These calculated values have been blurred a little, so none is exact

Q: What does approximate HSE06 give for diffusion of interstitial magnesium in titanium dioxide (TiO2) (space group I4_1/amd) (anatase, +2 charge state)?
A: The migration barrier (in all three dimensions) is 0.38 eV.